P3̄m1 HfS₂(0001) on top of P2₁/c Co₂Al₉(001)
functional: ML-r2SCAN+rVV10
remark: this method failed a lab check
work of separation: 0.95 J/m²

V2Co5B4 [Fmmm], (110) surface
functional: ML-RPBE
adsorption energy of O by RPBE: -1.54 eV